Surrogate-model predictions for real and hypothetical materials (not simulated directly)

formula; space group; theory; interband imaginary permittivity ε″ at 0.5 eV
In3LaGe2; Cmmm; ML-r2SCAN; 130
Sn2SrBaGe2; Imm2; ML-r2SCAN; 28
GaZn2In9; P4/mmm; ML-r2SCAN; 120
Ni2ScSi2; I4/mmm; ML-r2SCAN; 53
Ga2Cu4HoCa2; C2/m; ML-r2SCAN; 82
Nb4SiN2S; P-6m2; ML-r2SCAN; 64
Bi3RuPt; Pmn21; ML-r2SCAN+rVV10; 60
Nb2Hf6Ge5; I-4m2; ML-r2SCAN; 58
Zn2Sb3Rh; P63/mmc; ML-r2SCAN; 65
LaAu4Ge2; R-3; ML-r2SCAN; 61
Zr4IrPt2; R-3m; ML-r2SCAN; 62
KReNbNi2; I-4m2; ML-r2SCAN; 30
SnGa2ScBa; I4mm; ML-r2SCAN; 30
Pd2Sc3Ge4; C2/m; ML-r2SCAN; 49
YLaSe2; R-3m; ML-r2SCAN+rVV10; 14
ScPt5Y4; C2/m; ML-r2SCAN; 73
Cr3Pr2Si5; Ibam; ML-r2SCAN; 49
Co2RhAl; Fmmm; ML-r2SCAN; 58
PdY3Se2; P-3m1; ML-r2SCAN+rVV10; 57
IrOs3; P63/mmc; ML-r2SCAN; 31
In2Zn2NiBa; P-3m1; ML-r2SCAN; 45
IrRhNiZr3Si3; P-6; ML-r2SCAN; 35
AuRhIrCuYCa; R-3m; ML-r2SCAN; 46
Ru4MoIn6Nb9; P4/mnc; ML-r2SCAN; 60
Hf4Zn6Co2AgPt; Pm; ML-r2SCAN; 65
GaZnAu2; P4/mmm; ML-r2SCAN; 45
Sr5GaC4Si5; P-6m2; ML-r2SCAN; 14
Au4Ir4Sr3; I-43m; ML-r2SCAN; 37
AgZn5; Cm; ML-r2SCAN; 42
Ga3RhNi2Zr3; P-62m; ML-r2SCAN; 30
La4Ir2Pt; I-42d; ML-r2SCAN; 63
PdLa6Se3S2; C2/m; ML-r2SCAN; 62